# Predictions of a model fitted to DFT for materials that may not exist (not calculations)

[ML-HSE06] boron subarsenide (B₆As), C dopant on an As site (C_{As}) (remark: further charges may be stable): (0/-1) CTL above the VBM = 0.39 eV
[ML-r2SCAN] Ni₃IrSr₂(120) surface [Pmmn, orthorhombic]: work function Φ = 2.83 eV
[ML-HSE06 with spin–orbit coupling] AlGaAs (75% Al)/InAlP (37.5% In) interface on Si₀.₅Ge₀.₅(001) (remark: this method failed a lab check): valence band offset of the first layer with respect to the second layer = 0.45 eV
[ML-r²SCAN+rVV10] WSi₂(110)/single-layer GeS contact: ideal work of separation (unrelaxed) = 1.59 J/m2
[ML-r²SCAN on a learned potential's paths] RuZr₃Se₈ [Immm, orthorhombic], Se vacancy hopping, path: the easiest: migration energy ΔEm = 1.40 eV
[ML-r²SCAN+rVV10] orthorhombic Fe₃Al₂Si₄(021) covered by orthorhombic AlInN₂(010) [wurtzite (10-10)] (remark: this method failed a lab check): work of separation = 2.80 J/m2
[ML-r²SCAN+rVV10] AgHg2GaS4 [Pmn21], (120) surface: VBM depth below vacuum = 5.91 eV
[ML-r²SCAN+rVV10 with HSE06 band edges] cubic Sc₂O₃(100)/hexagonal MoTe₂(0001) heterojunction: valence band offset of the film with respect to the substrate = -1.90 eV